Estimates, from a fitted model

compound | ML-estimated formation enthalpy [eV per atom]
LuN2: -1.12
Cs2TeO4: -1.65
Al7Co2: -0.36
Tb2P: -1.22
Si2S: -0.38
PbCrS4: -0.53
Pb0.14Bi0.86: 0.00
YEuC4N7: -0.63
Au7Co: 0.07
CsFeO2: -1.79
orthorhombic RhSi2 [Pmmn]: -0.51